In place of calculations or measurements, all entries below give a machine-learned model's estimate of what the named method would yield. Some random noise has been added.

The short answer is that the ML-estimated r2SCAN+rVV10 relaxed interfacial work of separation for an interface holding 6.2 atoms of O per square nanometre between Ta(110) and δ-MoN-type MoN(10-10) (remark: this method has passed no lab check, and failed one on pairs that react) is about 2.1 J/m2.
Modelling the nearest-neighbour configuration of Ba at a site normally held by Si and Al occupying one Si site in SiGe, ordered as zinc blende (the real alloy is random) (remark: all defects neutral) with ML-estimated HSE06, one finds that the binding energy is 0.6 eV.
The table lists the ML-estimated r2SCAN segregation energy (dopant energy at the best interface site minus that inside the semiconductor) for B at a site normally held by Ge sitting between the Sc5Si3 (Mn5Si3 type) film and the Ge(001) surface (remark: an idealized interface) as -0.5 eV.
For the Sb(0001)/CaF2(111) (fluorite structure) boundary decorated with 11.4 Cr atoms per square nanometre (remark: not checked against measurements), we find the ML-estimated r2SCAN work of separation after relaxation to be 0.04 J/m².
ML-estimated HSE06 neutral-interstitial binding energy for a single Cl interstitial bound to a vacancy decorated with two Zn on adjacent substitutional sites in germanium: 3.79 eV.
Going by ML-estimated HSE06, the pairwise binding energy for a vacant O site paired with a single S atom replacing O at nearest-neighbour distance in monoclinic HfO2 (remark: all defects neutral) should be 1.1 eV.
The predicted pairing energy (isolated neutral defects minus neutral pair, positive if bound) for F substituting for Si and interstitial O side by side in SiGe (F-43m), using ML-estimated HSE06, is 1.8 eV.
ML-estimated r2SCAN | one Ru atom in an interstitial position at the interface between Zr5Ge3 (Mn5Si3 type) and Si(001) (remark: an idealized interface) | segregation energy (energy change on moving the dopant from inside the semiconductor to its most stable interface site) | -2.2 eV
